Approximate values from a learned model for possibly hypothetical materials:

Q: What does ML-r²SCAN give for trigonal Ga<sub>3</sub>GeAsRh<sub>4</sub>Au (space group No. 162)?
A: The estimated band gap is 0.00 eV.

Task: estimate the ML-r²SCAN result for trigonal Mn<sub>4</sub>Fe<sub>3</sub>Si<sub>6</sub>Ni<sub>3</sub> (space group No. 164).
Answer: estimated band gap 0.00 eV